Estimates for ideal, clean interfaces

## Fm-3m Al(111) on Fd-3m LaRh2(110)
estimated r2SCAN+rVV10 results
work of separation: 3.54 J/m²

## film of tetragonal YSi2(001) on tetragonal MoO2(001)
estimated r2SCAN+rVV10 results
work of separation: 1.49 J/m²

## film of tetragonal BaNb4O6(001) on cubic SnTe(100)
estimated r2SCAN+rVV10 results
remark: this method failed a lab check: work of separation
work of separation: 0.77 J/m²

## Pm-3m NdHg(111) on R-3 La4Ti3O12(01-12)
estimated r2SCAN+rVV10 results
remark: this method failed a lab check: work of separation
work of separation: 1.85 J/m²

## film of cubic Ir(100) on monoclinic Ba2ZnO3(001)
estimated r2SCAN+rVV10 results
remark: this method failed a lab check: work of separation
work of separation: 1.56 J/m²

## film of hexagonal Nb2AlC(0001) on hexagonal Hf5Ge3(10-10)
estimated r2SCAN+rVV10 results
work of separation: 4.4 J/m²

## film of cubic TiC(100) on orthorhombic PtO2(100)
estimated r2SCAN+rVV10 results
remark: this method failed a lab check: work of separation
work of separation: 2.97 J/m²

## film of cubic Nb3Au(110) on cubic Ag(110)
estimated r2SCAN+rVV10 results
work of separation: 3.08 J/m²

## film of rhombohedral AlF3(01-12) on cubic BAs(110)
estimated r2SCAN+rVV10 results
work of separation: 0.73 J/m²

## Pnma NiGe(011) on Pmn21 Cu2HgSiSe4(010)
estimated r2SCAN+rVV10 results
remark: this method failed a lab check: work of separation
work of separation: 0.78 J/m²

## film of hexagonal NiSb(10-10) on cubic NaF(100)
estimated r2SCAN+rVV10 results
remark: this method failed a lab check: work of separation
work of separation: 0.24 J/m²

## P63/mmc V2GaC(0001) on R-3m NaYS2(10-14)
estimated r2SCAN+rVV10 results
remark: this method failed a lab check: work of separation
work of separation: 1.63 J/m²

## C2/c Ta6S(100) on Pnnm NiSb2(010)
estimated r2SCAN+rVV10 results
work of separation: 2.51 J/m²

## film of cubic YSe(100) on hexagonal Ni3N(10-11)
estimated r2SCAN+rVV10 results
work of separation: 2.46 J/m²

## film of tetragonal MgGeP2(110) on rhombohedral NaLuS2(10-14)
estimated r2SCAN+rVV10 results
work of separation: 0.7 J/m²

## film of hexagonal RhTe(10-10) on cubic Mg2Si(110)
estimated r2SCAN+rVV10 results
remark: this method failed a lab check: work of separation
work of separation: 1.17 J/m²

## film of hexagonal PdTe(0001) on cubic Cu(110)
estimated r2SCAN+rVV10 results
work of separation: 2.82 J/m²

## film of cubic CaF2(111) on orthorhombic SrGa2Te4(010)
estimated r2SCAN+rVV10 results
work of separation: 0.35 J/m²

## film of tetragonal CrO2(100) on orthorhombic Ni2Si(100)
estimated r2SCAN+rVV10 results
work of separation: 2.01 J/m²

## Mg-ended aluminium diboride-type MgB2(0001) covered by Tl(0001)
estimated r2SCAN+rVV10 results
remark: this method has passed no lab check, and failed one on pairs that react
work of separation: 1.3 J/m²

## film of cubic Pd(111) on trigonal SiO2(10-10)
estimated r2SCAN+rVV10 results
remark: this method failed a lab check: work of separation
work of separation: 2.3 J/m²

## Ba(110) on Zr-ended Zr2SnC(0001) (211 MAX structure)
estimated r2SCAN+rVV10 results
remark: this method has passed no lab check, and failed one on pairs that react
work of separation: 1.59 J/m²

## B-ended aluminium diboride-type AlB2(0001) covered by V(110)
estimated r2SCAN+rVV10 results
remark: this method has passed no lab check, and failed one on pairs that react
work of separation: 5.61 J/m²

## film of monoclinic Nb2Se(001) on trigonal HfTe2(0001)
estimated r2SCAN+rVV10 results
work of separation: 0.55 J/m²